This document contains no calculations or measurements, only machine-learned estimates of what each named method would give. Some random noise has been added.

Within surrogate HSE06, the association energy (energy released on pairing, with all species neutral) for an interstitial Na atom next to one Br atom in place of a host As atom in InGaAs2 (P-4m2) comes to about 0.4 eV.
For a system consisting of the Mg-on-Ge substitution at the interface that Ge(110) forms with Ru (hcp) (remark: an idealized interface), the surrogate r2SCAN segregation energy per dopant atom is -1.93 eV.
We report the surrogate r2SCAN work of separation for Ti(0001) on rock salt-type ScN(001) with F at a coverage of 0.60 ML between them (remark: not checked against measurements) as 1.4 J/m2.
In the surrogate r2SCAN description of a layer of Sn(100) on a substrate of anti-anatase-type Mo2N(101) with 2.6 atoms/nm² of F sandwiched between them (remark: not checked against measurements), the impurity-modified work of separation is about 1.2 J/m².
For a film of Na(110) on Ru-ended RuSi(111) (caesium chloride structure) with Mn impurities at 1.2e15 cm⁻² at the interface (remark: this method has passed no lab check, and failed one on pairs that react), surrogate r2SCAN+rVV10 gives the work of separation (relaxed, with the impurity staying on whichever surface gives the lower energy) as 1.7 J/m².
